Predictions of a model fitted to DFT for possibly hypothetical materials

KNaLa2Sn2O8(110) (space group P4mm, #99) was studied in ML-r2SCAN, where its surface energy σ equals 1.02 J/m².

AgScTe2 (space group I-42d, #122) was studied in ML-r2SCAN, where its direction-averaged coefficient of linear thermal expansion (CLTE) at room temperature equals 4.8 10⁻⁶/K.

The (010) surface of LaCu3Si2 (space group C2/m) was studied in ML-r2SCAN, where its work function Φ equals 3.81 eV.

Within ML-r2SCANh, Cu2Mg28VAlO32 (space group Cmmm, #65) is found to have an E_f of -2.85 eV per atom.